Surrogate-model predictions

1. I41md NbAs(001) on Pnma Ca2GeO4(100): estimated r2SCAN+rVV10 (remark: this method failed a lab check: work of separation) work of separation 1.51 J/m²
2. P21/m MoTe2(001) on R-3m Ti5Al2C3(0001): estimated r2SCAN+rVV10 work of separation 2.29 J/m²
3. Pm-3m ThRh3(110) on I4/mcm Nb5Ge3(110): estimated r2SCAN+rVV10 work of separation 4.82 J/m²
4. Fm-3m Yb(110) covered by C2/m Nb2Se(100): estimated r2SCAN+rVV10 work of separation 1.52 J/m²
5. Mg(0001) deposited on Ga-ended Ti2GaC(0001) (211 MAX structure): estimated r2SCAN+rVV10 (remark: this method has passed no lab check, and failed one on pairs that react) work of separation 1.8 J/m²
6. I4/mmm NbPd3(112) covered by Pm-3m NbRh3(110): estimated r2SCAN+rVV10 work of separation 4.15 J/m²
7. P6_3/mmc GaS(0001) covered by Fd-3m LaNi2(111): estimated r2SCAN+rVV10 (remark: this method failed a lab check: work of separation) work of separation 0.94 J/m²
8. Pnma PrScO3(100) covered by Pnma CaSnO3(010): estimated r2SCAN+rVV10 work of separation 1.76 J/m²
9. Pm-3m Pd3Sn(100) covered by P6/mmm NbAu2(11-20): estimated r2SCAN+rVV10 work of separation 3.68 J/m²
10. R3m Sb2TeSe2(0001) covered by C2/m As2Te3(001): estimated r2SCAN+rVV10 work of separation 0.28 J/m²
11. La(111) deposited on WO2(100) (tugarinovite structure): estimated r2SCAN+rVV10 (remark: this method has passed no lab check, and failed one on pairs that react) work of separation 2.24 J/m²
12. P4/nmm SmSF(001) covered by R-3m KPrS2(10-14): estimated r2SCAN+rVV10 work of separation 0.58 J/m²
13. R-3m KLaTe2(10-11) on I4/mmm La2O2Te(103): estimated r2SCAN+rVV10 work of separation 0.69 J/m²
14. Li(110) deposited on NaTaO3(001) (orthorhombic perovskite structure): estimated r2SCAN+rVV10 (remark: this method failed a lab check: a work of adhesion's change between two substrates) work of separation 1.39 J/m²
15. Pd(001) on C(110) (diamond structure): estimated r2SCAN+rVV10 (remark: this method failed its lab check) work of separation 4 J/m²
16. Be(0001) on YSi(010) (CrB structure): estimated r2SCAN+rVV10 (remark: this method has passed no lab check, and failed one on pairs that react) work of separation 2.22 J/m²